interface of AlₓGa₁₋ₓP (x = 0.75) with GaAs₁₋ₓPₓ (x = 0.3125) grown on Al₀.₈₁₂₅Ga₀.₁₈₇₅P(001)
functional: ML-HSE06 with spin–orbit coupling
remark: this method failed a lab check
ΔE_c (GaAs₀.₆₈₇₅P₀.₃₁₂₅ relative to Al₀.₇₅Ga₀.₂₅P): 0.5 eV

In0.5625Al0.1875Ga0.25As/GaAs0.5625P0.4375 on GaAs(110)
functional: ML-HSE06 with spin–orbit coupling
remark: this method failed a lab check
ΔE_c (GaAs₀.₅₆₂₅P₀.₄₃₇₅ relative to In₀.₅₆₂₅Al₀.₁₈₇₅Ga₀.₂₅As): 0.3 eV

interface of InₓAl₁₋ₓAs (x = 0.875) with AlₓGa₁₋ₓP (x = 0.875) grown on InP(001)
functional: ML-HSE06 with spin–orbit coupling
remark: this method failed a lab check
ΔE_c (Al₀.₈₇₅Ga₀.₁₂₅P relative to In₀.₈₇₅Al₀.₁₂₅As): 0.3 eV

interface of InₓAl₁₋ₓAs (x = 0.5) with InAs grown on In₀.₅Al₀.₅As(001)
functional: ML-HSE06 with spin–orbit coupling
remark: this method failed a lab check
ΔE_c (InAs relative to In₀.₅Al₀.₅As): -0.7 eV

interface of In₀.₀₆₂₅Al₀.₀₆₂₅Ga₀.₈₇₅Sb with InₓAl₁₋ₓP (x = 0.25) grown on InAs(001)
functional: ML-HSE06 with spin–orbit coupling
remark: this method failed a lab check
ΔE_c (In₀.₂₅Al₀.₇₅P relative to In₀.₀₆₂₅Al₀.₀₆₂₅Ga₀.₈₇₅Sb): -0.3 eV

In0.5625Ga0.4375As/InAs on In0.875Al0.125As(001)
functional: ML-HSE06 with spin–orbit coupling
remark: this method failed a lab check
ΔE_c (InAs relative to In₀.₅₆₂₅Ga₀.₄₃₇₅As): -0.1 eV

In0.3125Ga0.6875P/AlAs0.625P0.375 on GaAs(001)
functional: ML-HSE06 with spin–orbit coupling
remark: this method failed a lab check
ΔE_c (AlAs₀.₆₂₅P₀.₃₇₅ relative to In₀.₃₁₂₅Ga₀.₆₈₇₅P): -0.3 eV

In0.25Ga0.75P/In0.125Ga0.875P on GaAs(001)
functional: ML-HSE06 with spin–orbit coupling
remark: this method failed a lab check
ΔE_c (In₀.₁₂₅Ga₀.₈₇₅P relative to In₀.₂₅Ga₀.₇₅P): -0.1 eV

In0.375Al0.625As/In0.6875Al0.3125As on GaAs(001)
functional: ML-HSE06 with spin–orbit coupling
remark: this method failed a lab check
ΔE_c (In₀.₆₈₇₅Al₀.₃₁₂₅As relative to In₀.₃₇₅Al₀.₆₂₅As): -0.4 eV

interface of AlAs with GaAs₁₋ₓSbₓ (x = 0.375) grown on GaAs(110)
functional: ML-HSE06 with spin–orbit coupling
remark: this method failed a lab check
ΔE_c (GaAs₀.₆₂₅Sb₀.₃₇₅ relative to AlAs): 0.0 eV

interface of CdS₁₋ₓTeₓ (x = 0.3125) with In₀.₂₅Al₀.₇₅As₀.₃₇₅Sb₀.₆₂₅ grown on InP(001)
functional: ML-HSE06 with spin–orbit coupling
remark: this method failed a lab check
ΔE_c (In₀.₂₅Al₀.₇₅As₀.₃₇₅Sb₀.₆₂₅ relative to CdS₀.₆₈₇₅Te₀.₃₁₂₅): 1.0 eV

interface of InₓAl₁₋ₓP (x = 0.9375) with InAs grown on AlSb(110)
functional: ML-HSE06 with spin–orbit coupling
remark: this method failed a lab check
ΔE_c (InAs relative to In₀.₉₃₇₅Al₀.₀₆₂₅P): -0.3 eV